Machine-learning estimates, not calculations

surrogate HSE06 gives N on O's site next to interstitial N in monoclinic HfO2 (P21/c) an association energy for N_{O}^-1 + N_{i}^-3 → (N_{O}–N_{i})^-4 (positive means attraction) of -0.56 eV.